Learned estimates of DFT results for possibly hypothetical materials (not calculations):

With ML-r2SCAN+rVV10, we obtain for a neutral Sn vacancy in Pb5SnS6 in C2/m (Sn-rich) a formation energy of 0.9 eV.

Calculations on H6 Ir1 K1 Sr1 in F-43m with ML-DFT-r2SCAN yield a directionally averaged lattice thermal conductivity κ_l at room temperature for a monoisotopic composition (Peierls–Boltzmann equation, r2SCAN) of 7 W m⁻¹ K⁻¹.

Calculations on ThMn12-type LaFe12 with ML-DFT-r2SCAN yield a bulk resistivity at room temperature of 34 μΩ-cm.

With ML-DFT-r2SCAN, we obtain for Al7 Fe5 Ru5 Zn7 Zr12 in P6_3/mcm a predicted energy gap of 0.0 eV.